# Estimates from a network trained on simulations for possibly hypothetical materials (not calculations)

ML-r2SCAN+rVV10 with HSE06 band edges run on orthorhombic Ca3VN3 (100)/rhombohedral B (01-12) interface finished: band offset VBM(film) − VBM(substrate) = -0.52 eV
ML-r2SCAN+rVV10 with HSE06 band edges run on R-3c Ga2O3(0001) on P-6m2 GaSe(0001) finished: band offset VBM(film) − VBM(substrate) = -1.68 eV
ML-r2SCAN+rVV10 with HSE06 band edges run on P21/c ZrO2(11-1) on F-43m BN(100) finished: band offset VBM(film) − VBM(substrate) = -1.89 eV
ML-r2SCAN+rVV10 with HSE06 band edges run on tetragonal NiSi3P4 (102)/tetragonal MgH2 (110) interface finished: band offset VBM(film) − VBM(substrate) = 2.95 eV
ML-r2SCAN+rVV10 with HSE06 band edges run on cation-ordered rock-salt Li3NbO4 (110)/cubic LuNiSb (110) interface, coincidence cell 3 finished: band offset VBM(film) − VBM(substrate) = -4.69 eV
ML-r2SCAN+rVV10 with HSE06 band edges run on chalcopyrite MgGeP2 (100)/tetragonal SrO2 (001) interface finished: band offset VBM(film) − VBM(substrate) = 1.12 eV
ML-r2SCAN+rVV10 with HSE06 band edges run on cubic CdTe (100)/tetragonal InGaSb2 (100) [zincblende (110)] interface, coincidence cell 2 finished: band offset VBM(film) − VBM(substrate) = -0.84 eV
ML-r2SCAN+rVV10 with HSE06 band edges run on rhombohedral Ga2O3 (01-12)/orthorhombic BaI2 (001) interface finished: band offset VBM(film) − VBM(substrate) = -1.69 eV
ML-r2SCAN+rVV10 with HSE06 band edges run on hexagonal InGaO3 (11-20)/rhombohedral MgTiO3 (10-14) interface finished: band offset VBM(film) − VBM(substrate) = 0.53 eV
ML-r2SCAN+rVV10 with HSE06 band edges run on monoclinic Sc2Si2O7 (010)/orthorhombic KAs (001) interface finished: band offset VBM(film) − VBM(substrate) = -3.98 eV
ML-r2SCAN+rVV10 with HSE06 band edges run on tetragonal BaMoO4 (101)/cubic Mg2Sn (111) interface finished: band offset VBM(film) − VBM(substrate) = -5.42 eV
ML-r2SCAN+rVV10 with HSE06 band edges run on trigonal SrMg2As2 (0001)/SiO2 (100) [I-42d] interface finished: band offset VBM(film) − VBM(substrate) = 4.43 eV
ML-r2SCAN+rVV10 with HSE06 band edges run on tetragonal Cu2S (101)/cubic AgBr (100) interface finished: band offset VBM(film) − VBM(substrate) = 0.37 eV
ML-r2SCAN+rVV10 with HSE06 band edges run on chalcopyrite AgAlTe2 (101)/antifluorite Mg2Si (110) interface finished: band offset VBM(film) − VBM(substrate) = -0.81 eV
ML-r2SCAN+rVV10 with HSE06 band edges run on cubic BP (110)/monoclinic InGa3N4 (010) [wurtzite (11-20)] interface finished: band offset VBM(film) − VBM(substrate) = 1.32 eV
ML-r2SCAN+rVV10 with HSE06 band edges run on cubic Li3Sb (110)/β-SiB3 (110) interface finished: band offset VBM(film) − VBM(substrate) = 1.03 eV
ML-r2SCAN+rVV10 with HSE06 band edges run on P2/c GdTaO4(010) on I-42d CuGaSe2(101) (remark: 4f levels left out) finished: band offset VBM(film) − VBM(substrate) = -3.28 eV
ML-r2SCAN+rVV10 with HSE06 band edges run on rhombohedral RbErO2 (0001)/cubic Ge (111) interface (remark: 4f levels left out) finished: band offset VBM(film) − VBM(substrate) = -0.83 eV
ML-r2SCAN+rVV10 with HSE06 band edges run on F-43m CuCl(100) on I41/amd BaCu2O2(001) finished: band offset VBM(film) − VBM(substrate) = 0.10 eV
ML-r2SCAN+rVV10 with HSE06 band edges run on cubic GeTe (111)/monoclinic Ba3As14 (011) interface finished: band offset VBM(film) − VBM(substrate) = 1.18 eV
ML-r2SCAN+rVV10 with HSE06 band edges run on β-BeO2H2 (011)/cubic Si (100) interface finished: band offset VBM(film) − VBM(substrate) = -4.55 eV
ML-r2SCAN+rVV10 with HSE06 band edges run on wurtz-stannite Cu2MgSiS4 (110)/hexagonal CdSe (10-10) interface finished: band offset VBM(film) − VBM(substrate) = 0.34 eV
ML-r2SCAN+rVV10 with HSE06 band edges run on monoclinic Zn3Mo2O9 (10-2)/cubic InSb (111)A interface finished: band offset VBM(film) − VBM(substrate) = -3.23 eV
ML-r2SCAN+rVV10 with HSE06 band edges run on rhombohedral RbTmO2 (10-14)/zinc-blende BeTe (110) interface (remark: 4f levels left out) finished: band offset VBM(film) − VBM(substrate) = -1.27 eV
ML-r2SCAN+rVV10 with HSE06 band edges run on tetragonal RbAlF4 (001)/monoclinic As2Te3 (001) interface finished: band offset VBM(film) − VBM(substrate) = -3.22 eV
ML-r2SCAN+rVV10 with HSE06 band edges run on tetragonal SnO2 (100)/tetragonal InGaAs2 (100) [zincblende (110)] interface finished: band offset VBM(film) − VBM(substrate) = -3.06 eV
ML-r2SCAN+rVV10 with HSE06 band edges run on cubic GaSb (100)/tetragonal CdZnTe2 (100) [zincblende (110)] interface, coincidence cell 2 finished: band offset VBM(film) − VBM(substrate) = 0.70 eV
ML-r2SCAN+rVV10 with HSE06 band edges run on orthorhombic Bi2O2S (021)/hexagonal GaS (0001) interface finished: band offset VBM(film) − VBM(substrate) = 0.87 eV
ML-r2SCAN+rVV10 with HSE06 band edges run on cubic PbTiO3 (100)/orthorhombic Ta3N5 (110) interface finished: band offset VBM(film) − VBM(substrate) = -0.93 eV
ML-r2SCAN+rVV10 with HSE06 band edges run on chalcopyrite AgAlTe2 (110)/SiO2 (001) [I-42d] interface, coincidence cell 2 finished: band offset VBM(film) − VBM(substrate) = 3.95 eV
ML-r2SCAN+rVV10 with HSE06 band edges run on hexagonal AlN (10-10)/tetragonal CaMoO4 (001) interface finished: band offset VBM(film) − VBM(substrate) = 2.11 eV
ML-r2SCAN+rVV10 with HSE06 band edges run on rock-salt TmN (100)/cubic FeSi (110) interface (remark: 4f levels left out) finished: band offset VBM(film) − VBM(substrate) = -0.31 eV